Estimates, from a fitted model

compound | ML-estimated dielectric constant
Ba2TbTa0.5Nb0.5Ce0.018O6.04 | 38.1
Al0.152CaCd0.008Co0.92O6Si1.92 | 8.4
Mn3Nb2O8 (manganese niobium oxide) (I4_1/a) | 19.3
LiBi3Cl2S4 | 57
Pb3Ir3Zn2O14 (lead iridium zinc oxide) | 27.0
Ba2In0.2Sc0.8NbMo0.02O6.06 | 42.1
Li6MnZnRu3O11 | 17.2
Ba2EuVO6 (barium europium vanadium oxide) | 20.1
Ca2Sr3Ta4O15 (calcium strontium tantalum oxide) | 35.0
La1.37Y0.63O3 (lanthanum yttrium oxide) | 17.4
ZnAlCO4(OH) | 7.7
Sr3MoO6 | 21.1
Li0.2Na0.8F (lithium sodium fluoride) | 5.9
BaIr(GeO3)3 | 9.1
Ca3Ta2O8 (calcium tantalum oxide) | 18.7
AlSb3Te3Se3 | 88
Y2.98Nd0.02Ga5O12 (yttrium neodymium gallium oxide) | 12.1
As6Cu4N12O | 9.4
Cs2P2S4 | 8.1
CaSi2(NdO4)2 | 12.7
Cs2TeH6SeO10 | 6.8
Ba3CdNb2O9 | 57
Pr2SrHfO6 (praseodymium strontium hafnium oxide) | 24.0
Sr3InAs3 (strontium indium arsenide) | 15.8
Li2PdS2 (lithium palladium sulfide) | 13.1
LaSr3Sb3O12 | 14.8
DyTiO3 (dysprosium titanium oxide) | 15.0
BaIn2Te4 (barium indium telluride) | 11.8
Ba2P3HO9 | 7.4
RuIrS3 | 16.8
H7IO7 | 5.8
Al2SeS | 8.6